# Predictions of a model fitted to DFT for known or invented materials (not calculations)

[ML-r2SCAN+rVV10] rhombohedral Na2Pb2Te3 [R-3m] (remark: without LO-TO splitting): highest optical phonon frequency at Γ = 157 cm^-1
[ML-r2SCAN] Lu3InMo2O12 [C2/c] (remark: without LO-TO splitting): highest optical phonon frequency at Γ = 872 cm^-1
[ML-r2SCAN+rVV10] orthorhombic BaZnGeS4 [I222] (remark: without LO-TO splitting): highest optical phonon frequency at Γ = 408 cm^-1
[ML-r2SCAN] rhombohedral LiSr3TaO6 [R-3c] (remark: without LO-TO splitting): highest optical phonon frequency at Γ = 755 cm^-1